Estimates, from a fitted model

# ML-estimated atomic volume Ω [Å³/atom]; ML-estimated Debye temperature θ_D [K]; ML-estimated volume modulus [GPa]
PrCo2O2 | 12.9 362 124
Cs2NiI4 | 46 91.6 9.9
Hf4Co3N2 (space group Cmcm) | 13.6 350 206
KBaCO3F | 17.0 297 44.7
CeAs2H2CO6 | 13.2 320 45.4
NiGa6 (space group Cmcm) | 16.4 316 83
LiEuSe4 | 24 211 39.9
Tl4Si23 | 21 382 87
ZnFeH4NF6 | 9.8 394 52
Cr8I3O10 | 14.2 376 87
AlCuSiPO7 | 11.5 553 84
ZnH2 | 11.1 326 23.2
Ba2EuTcO6 | 14.8 367 139
Ag2NbGa | 16.6 231 131
Nd2CdSe2O2 | 21 254 80
BCsS3Tl2 (space group Pnma) | 28 129 17.2